Machine-learning estimates, not calculations

{"formula": "SiC", "sg": "P63mc", "case": "Re migration by the vacancy mechanism, 4H, on Si's site, paired with a vacancy of Si, charge +1", "xc": "ML-r²SCAN", "migration barrier [eV]": 5.45}
{"formula": "cuprite Cu2O", "sg": "Pn-3m", "case": "interstitial Pd (Pd_i) diffusion, 2+ charge state", "xc": "estimated r²SCAN", "migration barrier [eV]": 0.82}
{"formula": "rutile TiO2", "sg": "P4_2/mnm", "case": "interstitial Zn (Zn_i) diffusion, neutral charge state", "xc": "ML-estimated HSE06", "migration barrier [eV]": 0.69}
{"formula": "InGaAs2", "sg": "P-4m2", "case": "Y migration by the interstitial mechanism, ordered zinc-blende, charge +3", "xc": "surrogate r²SCAN", "migration barrier [eV]": 1.37}
{"formula": "ZrO2", "sg": "P21/c", "case": "Zn migration by the interstitial mechanism, monoclinic, charge 0", "xc": "estimated r²SCAN", "migration barrier [eV]": 2.17}
{"formula": "diamond-cubic C", "sg": "Fd-3m", "case": "interstitial As (As_i) diffusion, 1- charge state", "xc": "ML-predicted HSE06", "migration barrier [eV]": 5.13}
{"formula": "zircon-type ZrSiO4", "sg": "I4_1/amd", "case": "interstitial vanadium diffusion, 2+ charge state", "xc": "ML-HSE06", "migration barrier [eV]": 0.89}
{"formula": "fcc Rh", "sg": "Fm-3m", "case": "vacancy-mediated Sb diffusion on the Rh sublattice", "xc": "ML-predicted r²SCAN", "migration barrier [eV]": 1.91}
{"formula": "Al2O3", "sg": "R-3c", "case": "Co migration by the interstitial mechanism, corundum, charge +2", "xc": "ML-predicted r²SCAN", "migration barrier [eV]": 3.16}
{"formula": "zinc blende ZnS", "sg": "F-43m", "case": "interstitial Ru (Ru_i) diffusion, 2+ charge state", "xc": "ML-estimated r²SCAN", "migration barrier [eV]": 1.16}
{"formula": "wurtzite BeO", "sg": "P6_3mc", "case": "interstitial Br (Br_i) diffusion, 3+ charge state", "xc": "ML-estimated HSE06", "migration barrier [eV]": 2.57}
{"formula": "zinc blende GaAs", "sg": "F-43m", "case": "interstitial Al (Al_i) diffusion, neutral charge state", "xc": "ML-predicted r²SCAN", "migration barrier [eV]": 1.28}
{"formula": "diamond-cubic Ge", "sg": "Fd-3m", "case": "interstitial Ta (Ta_i) diffusion, neutral charge state", "xc": "ML-estimated HSE06", "migration barrier [eV]": 1.82}
{"formula": "polar orthorhombic HfO2", "sg": "Pca2_1", "case": "interstitial Pd (Pd_i) diffusion, 2+ charge state", "xc": "ML-r²SCAN", "migration barrier [eV]": 2.23}
{"formula": "YOF", "sg": "R-3m", "case": "Re migration by the interstitial mechanism, rhombohedral, charge +2", "xc": "surrogate r²SCAN", "migration barrier [eV]": 2}
{"formula": "HfSiO4", "sg": "I41/amd", "case": "Sb migration by the interstitial mechanism, zircon-type, charge 0", "xc": "ML-r²SCAN", "migration barrier [eV]": 0.39}
{"formula": "ZnTe", "sg": "F-43m", "case": "O migration by the vacancy mechanism, zinc-blende, on Te's site, paired with a vacancy of Te, charge -2", "xc": "ML-predicted HSE06", "migration barrier [eV]": 2.25}
{"formula": "TiC", "sg": "Fm-3m", "case": "He migration by the interstitial mechanism, rock-salt", "xc": "ML-r²SCAN", "migration barrier [eV]": 0.9}
{"formula": "rhombohedral AlLaO3", "sg": "R-3c", "case": "interstitial W (W_i) diffusion, 4+ charge state", "xc": "surrogate r²SCAN", "migration barrier [eV]": 2.62}
{"formula": "Y2O3", "sg": "Ia-3", "case": "S migration by the vacancy mechanism, bixbyite, on O's site, paired with a vacancy of O, charge +2", "xc": "ML-estimated r²SCAN", "migration barrier [eV]": 1.92}
{"formula": "zinc blende CdTe", "sg": "F-43m", "case": "interstitial Mo (Mo_i) diffusion, neutral charge state", "xc": "ML-estimated HSE06", "migration barrier [eV]": 0.9}
{"formula": "zinc blende ZnSe", "sg": "F-43m", "case": "interstitial As (As_i) diffusion, 1- charge state", "xc": "ML-estimated r²SCAN", "migration barrier [eV]": 0.69}
{"formula": "bulk 2H-WSe2", "sg": "P6_3/mmc", "case": "interstitial Ba (Ba_i) diffusion, 2+ charge state", "xc": "ML-predicted HSE06", "migration barrier [eV]": 1.54}
{"formula": "AlN", "sg": "P63mc", "case": "Co migration by the interstitial mechanism, wurtzite, charge +3", "xc": "estimated r²SCAN", "migration barrier [eV]": 2.86}